Machine-learning estimates, not calculations

Compound, Symmetry, System, Method, Remark, Result
hexagonal lanthanum oxide, -, F_{O}-Cu_{i} associate, estimated HSE06, shallow levels aren't counted, (3+/2+) charge transition level above the VBM 1.76 eV
hexagonal germanium dioxide, -, Sr_{Ge}-Zn_{Ge} associate, estimated HSE06, shallow levels aren't counted, (1−/2−) charge transition level below the CBM 2.54 eV
beta-gallium oxide, C2/m, Cu_{Ga}-Ti_{Ga} associate, ML-predicted HSE06, shallow levels aren't counted, (0/1−) charge transition level above the VBM 2.37 eV
alpha-alumina, R-3c, Re_{Al}-Fe_{i} associate, ML-estimated HSE06, -, pairing energy for (Re_{Al}-Fe_{i})^{1+} formed from Re_{Al}^{0} + Fe_{i}^{1+} (> 0 is attractive) 0.95 eV
ordered Hf0.5Zr0.5O2, Pc, "Sc_{Zr}-Ti_{Hf} associate, compositionally ordered alloy", ML-estimated HSE06, -, pairing energy for (Sc_{Zr}-Ti_{Hf})^{1+} formed from Sc_{Zr}^{0} + Ti_{Hf}^{1+} (> 0 is attractive) 0.21 eV
alpha-quartz silica, P3221, Re_{Si}-S_{O} associate, estimated HSE06, shallow levels aren't counted, (1+/0) charge transition level above the VBM 4.27 eV
zinc-blende gallium antimonide, F-43m, Na_{Ga}-Te_{Sb} associate, ML-HSE06, -, pairing energy for Fermi level in the middle of the gap (> 0 is attractive) 0.87 eV
cubic boron arsenide, F-43m, Nb_{B}-Y_{B} associate, estimated HSE06, -, pairing energy for neutral defects (> 0 is attractive) 0.2 eV
HfO2, Pca21, Ag on Hf's site next to interstitial K, ML-estimated HSE06, shallow levels aren't counted, (1+/0) charge transition level above the VBM 0.66 eV
4H-silicon carbide, P63mc, "cobalt diffusing interstitially, q=+1", ML-predicted HSE06, -, migration barrier 2.26 eV
C, Fd-3m, B on C's site next to interstitial Mn, ML-estimated HSE06, -, pairing energy for neutral defects (> 0 is attractive) 5.64 eV
wurtzite aluminum nitride, -, pair made of a nitrogen vacancy defect and a vanadium interstitial defect, ML-estimated HSE06, -, pairing energy for Fermi level at the conduction band minimum (> 0 is attractive) 3.16 eV
ordered zinc-blende In0.5Ga0.5As, P-4m2, "boron diffusing interstitially, q=+3", estimated r2SCAN, -, migration barrier 1.2 eV
sphalerite (zinc sulfide), -, Ca_{Zn}-Li_{Zn} associate, ML-estimated HSE06, -, pairing energy for (Ca_{Zn}-Li_{Zn})^{0} formed from Ca_{Zn}^{0} + Li_{Zn}^{1-} + h⁺ (> 0 is attractive) 0.14 eV
rhombohedral lanthanum aluminate, R-3c, Be_{La}-Ni_{La} associate, surrogate HSE06, shallow levels aren't counted, (1+/0) charge transition level below the CBM 4.67 eV
antiferrodistortive strontium titanate, -, Ga_{Ti}-Na_{Sr} associate, surrogate HSE06, shallow levels aren't counted, (0/2−) charge transition level above the VBM 0.51 eV